1. hexagonal ordered Sc₀.₅In₀.₅Zr₂N [P-6m2, #187]: ML-r²SCAN resistivity times mean free path along best axis 18.0 ×10⁻¹⁶ Ω m²
2. rhombohedral Mg₂La₄Ca [R-3m, #166]: ML-r²SCAN resistivity times mean free path along best axis 20.6 ×10⁻¹⁶ Ω m²
3. tetragonal Au₃Mn₂ [I4/mmm, #139]: ML-r²SCAN resistivity times mean free path along best axis 12.5 ×10⁻¹⁶ Ω m²
4. rhombohedral YbRa₂B₆O₁₂ [R-3, #148]: ML-r2SCAN+U resistivity times mean free path along best axis 285 ×10⁻¹⁶ Ω m²